Approximate values from a learned model for real and hypothetical materials (not calculations)

amorphous Ti16Se59S25 / ML-r²SCAN (remark: a learned potential made the glass) / static dielectric constant 11.3
amorphous La46Ti31Ge23 oxide / ML-r²SCAN (remark: a learned potential made the glass) / static dielectric constant 19.8
amorphous Al55Ti22Sc17Hf6 oxide / ML-r²SCAN (remark: a learned potential made the glass) / static dielectric constant 14.7
amorphous As oxynitride with 29% N / ML-r²SCAN (remark: a learned potential made the glass) / static dielectric constant 10.8
amorphous Se-Al-Ge (25 at.% Al and 18 at.% Ge, balance Se) / ML-r²SCAN (remark: a learned potential made the glass) / static dielectric constant 10.4
amorphous SiAlON (33 at.% Si, 5.8 at.% Al, 34.3 at.% O and 26.9 at.% N) / ML-r²SCAN (remark: a learned potential made the glass) / static dielectric constant 6.47
amorphous Al-S-Se (32 at.% S and 21 at.% Se, balance Al) / ML-r²SCAN (remark: a learned potential made the glass) / static dielectric constant 9.2
amorphous Te-Sb-S (25 at.% Sb and 15 at.% S, balance Te) / ML-r²SCAN (remark: a learned potential made the glass) / static dielectric constant 39.1
amorphous Si55La40Zn5 oxide / ML-r²SCAN (remark: a learned potential made the glass) / static dielectric constant 12.2
amorphous tantalum lanthanum titanium oxide (La/(Ta+La+Ti) = 0.23, Ti/(Ta+La+Ti) = 0.23) / ML-r²SCAN (remark: a learned potential made the glass) / static dielectric constant 21.9
amorphous hafnium tantalum lanthanum oxide (Ta/(Hf+Ta+La) = 0.35, La/(Hf+Ta+La) = 0.1) / ML-r²SCAN (remark: a learned potential made the glass) / static dielectric constant 19.5
amorphous aluminum hafnium tantalum oxide (Hf/(Al+Hf+Ta) = 0.38, Ta/(Al+Hf+Ta) = 0.07) / ML-r²SCAN (remark: a learned potential made the glass) / static dielectric constant 13.4